Machine-learning estimates, not calculations

β-Ga2O3, one Nb atom in place of a host Ga atom adjacent to a single H interstitial by ML-estimated HSE06 (remark: shallow levels aren't counted) → ε(+3/+2) − E_V 2.5 eV
4H-SiC (P63mc), K on Si's site next to Sc on Si's site by ML-estimated HSE06 (remark: shallow levels aren't counted) → distance of the 0/-1 level below the conduction band 2.03 eV
alpha-GaN, As_Ga substitution next to calcium replacing a gallium atom by surrogate HSE06 → defect-pair binding energy for As_Ga(0) + Ca_Ga(-1) → As_Ga–Ca_Ga(-1) 0.35 eV
polar orthorhombic HfO2, Ti occupying one Hf site directly beside B at a site normally held by Hf by ML-predicted HSE06 → fixed-charge binding energy for B_Hf(-1) + Ti_Hf(-1) → B_Hf–Ti_Hf(-2) 0.12 eV
θ-Al2O3 (C2/m), Fe_Al-C_i complex by ML-estimated HSE06 (remark: shallow levels aren't counted) → ε(+1/0) − E_V 2.93 eV
β-Si3N4, 1NN complex of substitutional Be on the Si site with a single Be interstitial by ML-predicted HSE06 (remark: shallow levels aren't counted) → 0/-2 level, VBM-referenced 5.05 eV
α-quartz SiO2, S_O-Zn_Si complex by surrogate HSE06 → E_B (neutral) 4.07 eV
2H-MoS2 (P63/mmc), Re_Mo-Cu_i complex by estimated HSE06 (remark: shallow levels aren't counted) → transition level above valence band (+2/+1) 0.51 eV